## TiRu/ZnO(0001) interface
ML-r²SCAN results
interface energy: -0.8 J/m²

## GdB$_6$/3C-SiC(110) interface
ML-r²SCAN results
interface energy: 2.5 J/m²

## AuSn/AlN(000$\bar{1}$) interface
ML-r²SCAN results
interface energy: 1.8 J/m²

## Au/GaSb(110) interface
ML-r²SCAN results
interface energy: 0.4 J/m²

## Ti$_5$Sn$_3$/InGaP$_2$(110) interface
ML-r²SCAN results
interface energy: -0.4 J/m²

## InBi/ZnSe(001) interface
ML-r²SCAN results
interface energy: 0.3 J/m²

## VN/ZnO(0001) interface
ML-r²SCAN results
interface energy: -0.8 J/m²

## HfNi$_2$Si$_2$/InP(110) interface
ML-r²SCAN results
interface energy: 1.0 J/m²

## VB/SiGe(110) interface
ML-r²SCAN results
interface energy: 1.9 J/m²

## PdIn/GaP(100) interface
ML-r²SCAN results
interface energy: 1.0 J/m²

## Zr$_2$Si/InGaAs$_2$(001) interface
ML-r²SCAN results
interface energy: 0.0 J/m²

## YSb on ZnSe(110)
ML-r²SCAN results
interface energy: -0.6 J/m²

## Zr$_2$Cu/diamond(111) interface
ML-r²SCAN results
interface energy: 2.2 J/m²

## ScFe$_2$/diamond(111) interface
ML-r²SCAN results
interface energy: 3.2 J/m²

## La$_5$Si$_3$/AlN(000$\bar{1}$) interface
ML-r²SCAN results
interface energy: 1.4 J/m²

## TiAl on F-terminated diamond(001)
ML-r²SCAN results
interface energy: -2.1 J/m²